Machine-learning estimates, not calculations

{"compound": "Sc2O3 (scandium oxide)", "space_group": "Ia-3, No. 206", "system": "diffusion of interstitial sulfur, bixbyite, net charge 0", "method": "ML-DFT (r2SCAN)", "migration barrier [eV]": 1.39}
{"compound": "InP (indium phosphide)", "space_group": "F-43m, No. 216", "system": "diffusion of interstitial nickel, zinc-blende, doubly positive", "method": "ML-predicted hybrid DFT (HSE06)", "migration barrier [eV]": 1.01}
{"compound": "Si3N4 (silicon nitride)", "space_group": "P6_3/m, No. 176", "system": "diffusion of interstitial rhenium, β-phase, triply positive", "method": "surrogate DFT (r2SCAN)", "migration barrier [eV]": 1.08}
{"compound": "TiSi2", "space_group": "Fddd", "system": "Sr migration by the vacancy mechanism, C54, on Ti's site, paired with a vacancy of Ti", "method": "ML-DFT (r2SCAN)", "migration barrier [eV]": 3.86}
{"compound": "HfZrO4 (HZO)", "space_group": "Pc, No. 7", "system": "diffusion of interstitial magnesium, ordered ferroelectric, net charge 0", "method": "ML-DFT (r2SCAN)", "migration barrier [eV]": 1.89}
{"compound": "WS2", "space_group": "P63/mmc", "system": "Cr migration by the interstitial mechanism, bulk 2H, charge +3", "method": "ML-estimated DFT (r2SCAN)", "migration barrier [eV]": 1.24}
{"compound": "TiC", "space_group": "Fm-3m", "system": "Pt migration by the vacancy mechanism, rock-salt, on C's site, paired with a vacancy of C", "method": "estimated DFT (r2SCAN)", "migration barrier [eV]": 4.35}
{"compound": "HfO2 (hafnium oxide)", "space_group": "P2_1/c, No. 14", "system": "diffusion of interstitial palladium, monoclinic, doubly positive", "method": "surrogate hybrid DFT (HSE06)", "migration barrier [eV]": 3.74}
{"compound": "ZrN (zirconium nitride)", "space_group": "Fm-3m, No. 225", "system": "migration of the Lu_Zr–V_Zr pair, rock-salt", "method": "ML-DFT (r2SCAN)", "migration barrier [eV]": 4.28}
{"compound": "ZnTe (zinc telluride)", "space_group": "F-43m, No. 216", "system": "diffusion of interstitial nitrogen, zinc-blende, singly positive", "method": "ML-hybrid DFT (HSE06)", "migration barrier [eV]": 0.93}
{"compound": "GaP", "space_group": "F-43m", "system": "Si migration by the vacancy mechanism, zinc-blende, on Ga's site, paired with a vacancy of Ga, charge -2", "method": "ML-DFT (r2SCAN)", "migration barrier [eV]": 2.53}
{"compound": "W (tungsten)", "space_group": "Im-3m, No. 229", "system": "migration of the Sr_W–V_W pair, bcc", "method": "ML-estimated DFT (r2SCAN)", "migration barrier [eV]": 2.25}
{"compound": "HfSiO4 (hafnium silicate)", "space_group": "I4_1/amd, No. 141", "system": "diffusion of interstitial iodine, zircon-type, triply positive", "method": "ML-DFT (r2SCAN)", "migration barrier [eV]": 1.38}
{"compound": "GeO2 (germanium dioxide)", "space_group": "P4_2/mnm, No. 136", "system": "diffusion of interstitial molybdenum, rutile, doubly positive", "method": "ML-DFT (r2SCAN)", "migration barrier [eV]": 1.8}
{"compound": "Ge (germanium)", "space_group": "Fd-3m, No. 227", "system": "migration of the Cr_Ge–V_Ge pair, diamond-cubic, singly positive", "method": "ML-estimated hybrid DFT (HSE06)", "migration barrier [eV]": 1.21}
{"compound": "SnO2 (tin dioxide)", "space_group": "P4_2/mnm, No. 136", "system": "diffusion of interstitial nitrogen, rutile, net charge +5", "method": "ML-estimated DFT (r2SCAN)", "migration barrier [eV]": 1.28}
{"compound": "Ti (titanium)", "space_group": "P6_3/mmc, No. 194", "system": "migration of the La_Ti–V_Ti pair, hcp", "method": "ML-DFT (r2SCAN)", "migration barrier [eV]": 1.03}
{"compound": "CaF2 (calcium fluoride)", "space_group": "Fm-3m, No. 225", "system": "diffusion of interstitial bromine, fluorite-type, singly positive", "method": "estimated DFT (r2SCAN)", "migration barrier [eV]": 1.11}
{"compound": "Y2O3 (yttrium oxide)", "space_group": "Ia-3, No. 206", "system": "diffusion of interstitial sodium, bixbyite, singly positive", "method": "ML-DFT (r2SCAN)", "migration barrier [eV]": 1.41}
{"compound": "LiTaO3 (lithium tantalate)", "space_group": "R3c, No. 161", "system": "diffusion of interstitial vanadium, rhombohedral, net charge +5", "method": "ML-predicted DFT (r2SCAN)", "migration barrier [eV]": 3.16}
{"compound": "TiO2 (titanium dioxide)", "space_group": "P4_2/mnm, No. 136", "system": "migration of the As_O–V_O pair, rutile, singly positive", "method": "ML-DFT (r2SCAN)", "migration barrier [eV]": 1.8}
{"compound": "ZnS (zinc sulfide)", "space_group": "F-43m, No. 216", "system": "diffusion of interstitial tantalum, zinc-blende, net charge +5", "method": "ML-estimated DFT (r2SCAN)", "migration barrier [eV]": 2.16}
{"compound": "Si (silicon)", "space_group": "Fd-3m, No. 227", "system": "diffusion of interstitial cadmium, diamond-cubic, net charge 0", "method": "ML-estimated DFT (r2SCAN)", "migration barrier [eV]": 0.93}
{"compound": "SiC (silicon carbide)", "space_group": "P6_3mc, No. 186", "system": "migration of the Cl_C–V_C pair, 4H, singly negative", "method": "estimated hybrid DFT (HSE06)", "migration barrier [eV]": 3.85}